Properties predicted by machine learning for possibly hypothetical materials (not first-principles results)

## K(110)/quartz-type GeO2(0001)
ML-r²SCAN+rVV10 with HSE06 band edges results
n-SBH: 0.05 eV

## Hf(0001)/SnO2(110)
ML-r²SCAN+rVV10 with HSE06 band edges results
n-SBH: -0.48 eV

## Zn(0001) on SrO(001) (rock salt structure)
ML-r²SCAN+rVV10 with HSE06 band edges results
n-SBH: 2.18 eV

## TiAl(101)/BaWO4(101)
ML-r²SCAN+rVV10 with HSE06 band edges results
n-SBH: 1.33 eV

## Al(111)/LaScO3(010)
ML-r²SCAN+rVV10 with HSE06 band edges results
n-SBH: 2.16 eV

## Cr(110)/KBr(110)
ML-r²SCAN+rVV10 with HSE06 band edges results
n-SBH: 1.34 eV

## Ni(111)/ZnTiO3(10−14)
ML-r²SCAN+rVV10 with HSE06 band edges results
n-SBH: 1.51 eV

## V(110)/CaWO4(001)
ML-r²SCAN+rVV10 with HSE06 band edges results
n-SBH: 1.13 eV

## Re(0001)/SrO-ended SrTiO3(001)
ML-r²SCAN+rVV10 with HSE06 band edges results
n-SBH: 0.64 eV

## Al3Sc(111)/MgWO4(010)
ML-r²SCAN+rVV10 with HSE06 band edges results
n-SBH: 0.46 eV

## CuZn(110)/BaO-ended BaZrO3(001)
ML-r²SCAN+rVV10 with HSE06 band edges results
n-SBH: 1.88 eV

## Pt(111)/LiTaO3(10−10)
ML-r²SCAN+rVV10 with HSE06 band edges results
n-SBH: 2.26 eV

## Fe(110)/YF3(010)
ML-r²SCAN+rVV10 with HSE06 band edges results
n-SBH: 3.59 eV

## CuAu(101)/quartz-type SiO2(0001)
ML-r²SCAN+rVV10 with HSE06 band edges results
n-SBH: 2.75 eV

## Pt(111)/quartz-type GeO2(0001)
ML-r²SCAN+rVV10 with HSE06 band edges results
n-SBH: 1.16 eV

## Al(111)/NaTaO3(010)
ML-r²SCAN+rVV10 with HSE06 band edges results
n-SBH: 0.04 eV

## Zn(0001)/BaF2(111)
ML-r²SCAN+rVV10 with HSE06 band edges results
n-SBH: 3.26 eV

## CuPd(110)/Al-ended LiAlO2(101)
ML-r²SCAN+rVV10 with HSE06 band edges results
n-SBH: 3.56 eV

## RuAl(110) on LaOBr(001) (matlockite structure)
ML-r²SCAN+rVV10 with HSE06 band edges results
n-SBH: 1.47 eV

## K(110)/PbF2(111)
ML-r²SCAN+rVV10 with HSE06 band edges results
n-SBH: 0.90 eV

## TiAl(101)/Nb2O5(110)
ML-r²SCAN+rVV10 with HSE06 band edges results
n-SBH: 0.30 eV

## Sn(100)/LiYF4(112)
ML-r²SCAN+rVV10 with HSE06 band edges results
n-SBH: 4.04 eV

## Cr(110)/CdF2(111)
ML-r²SCAN+rVV10 with HSE06 band edges results
n-SBH: 0.17 eV

## Ir(001)/SrO-ended SrTiO3(001)
ML-r²SCAN+rVV10 with HSE06 band edges results
n-SBH: 1.02 eV